Surrogate-model predictions

| Formula | Theory | Remark | Ideal work of separation [J/m2] |
|---|---|---|---|
| P42/mnm RuO2(101) on P-3m1 Mg3Sb2(0001) | ML-predicted r2SCAN+rVV10 | this method failed a lab check: work of separation | 1.71 |
| Cmcm TiSi2(010) with an Im-3m Fe(110) overlayer | ML-predicted r2SCAN+rVV10 | - | 4.39 |
| Fm-3m TiC(100) with a Cmcm ScSi(111) overlayer | ML-predicted r2SCAN+rVV10 | - | 2 |
| P4/mmm CoPt(100) on Imma BaAg2(121) | ML-predicted r2SCAN+rVV10 | - | 2.42 |
| P63/mmc Ti2GaN(0001) on R-3m B6O(10-11) | ML-predicted r2SCAN+rVV10 | this method failed a lab check: work of separation | 5.43 |
| Pmc21 AlInN2(100) [wurtzite (11-20)] with an I41/amd YSi2(101) overlayer | ML-predicted r2SCAN+rVV10 | this method failed a lab check: work of separation | 2.42 |
| R-3m HgIn(10-14) on I41/amd HfSiO4(110) | ML-predicted r2SCAN+rVV10 | this method failed a lab check: work of separation | 0.4 |
| P63/mmc La(0001) with a Pnma Cr3C2(001) overlayer | ML-predicted r2SCAN+rVV10 | - | 3.06 |
| Pnnm NiSb2(010) on I4/mcm CoSn2(100) | ML-predicted r2SCAN+rVV10 | - | 1.22 |
| Pm-3m LaMg(111) with an I4/mcm Ta2Ni(110) overlayer | ML-predicted r2SCAN+rVV10 | - | 3.14 |
| P21/c As2Se3(010) with a P4/mmm Ba2Nb5O9(001) overlayer | ML-predicted r2SCAN+rVV10 | this method failed a lab check: work of separation | 0.9 |
| P63/mmc Mg(0001) on Fm-3m Yb(100) | ML-predicted r2SCAN+rVV10 | - | 1.42 |
| P41212 SiO2(001) with a P2/c MgWO4(110) overlayer | ML-predicted r2SCAN+rVV10 | - | 2.04 |
| P63mc AlN(11-20) with a P63mc MoN(11-20) overlayer | ML-predicted r2SCAN+rVV10 | this method failed a lab check: work of separation | 2.97 |
| R-3m KLuS2(0001) with a P63/mmc Ti3SiC2(0001) overlayer | ML-predicted r2SCAN+rVV10 | this method failed a lab check: work of separation | 0.51 |
| F-43m AlSb(110) with a Fm-3m Pt(100) overlayer | ML-predicted r2SCAN+rVV10 | this method failed a lab check: work of separation | 3.55 |
| R-3m TlBiTe2(0001) with a P6/mmm TiB2(0001) overlayer | ML-predicted r2SCAN+rVV10 | this method failed a lab check: work of separation | 2.32 |
| Pnma Ca2SiO4(100) with an I4/mmm TiGa3(101) overlayer | ML-predicted r2SCAN+rVV10 | this method failed a lab check: work of separation | 0.83 |
| R-3m GaGeTe(0001) with a P63mc GaN(10-10) overlayer | ML-predicted r2SCAN+rVV10 | - | 0.38 |
| P63mc ZnS(0001)A with a Fm-3m DyH2(111) overlayer | ML-predicted r2SCAN+rVV10 | this method failed a lab check: work of separation | 1.19 |
| Rh(111) on Ni2Si(101) (Co2Si structure) | ML-predicted r2SCAN+rVV10 | this method has passed no lab check, and failed one on pairs that react | 4.69 |
| Pnma GdAlO3(100) with a Pnma CaTiO3(100) overlayer | ML-predicted r2SCAN+rVV10 | - | 2.96 |
| I4/mcm TlSe(100) with a Fm-3m SnTe(111) overlayer | ML-predicted r2SCAN+rVV10 | - | 0.34 |
| Pna21 ZnCl2(100) with a Fm-3m Ag(100) overlayer | ML-predicted r2SCAN+rVV10 | this method failed a lab check: work of separation | 0.81 |
| P63/mmc AuSn(10-11) with a P63/mmc Cr2AlC(0001) overlayer | ML-predicted r2SCAN+rVV10 | - | 3.1 |
| C2/m TaSb2(20-1) on I4/mcm Zr2Ni(211) | ML-predicted r2SCAN+rVV10 | - | 2.68 |
| R-3 ZnSnF6(01-12) with a P21/m MoTe2(001) overlayer | ML-predicted r2SCAN+rVV10 | this method failed a lab check: work of separation | 0.18 |
| Fm-3m HfC(100) with an Ibam V6Si5(010) overlayer | ML-predicted r2SCAN+rVV10 | - | 2.95 |
| Fm-3m Co2MnSn(100) with a Pm-3m RuAl(110) overlayer | ML-predicted r2SCAN+rVV10 | - | 4.39 |
| Pm-3m Ba3SnO(100) with a Pm-3m LiTl(100) overlayer | ML-predicted r2SCAN+rVV10 | - | 1.16 |
| C2/m CuAl(001) with a P-3m1 Co2AlSi2(01-11) overlayer | ML-predicted r2SCAN+rVV10 | - | 3.38 |
| Pm-3m ZrRu(100) with a Fd-3m LuRh2(100) overlayer | ML-predicted r2SCAN+rVV10 | - | 4.69 |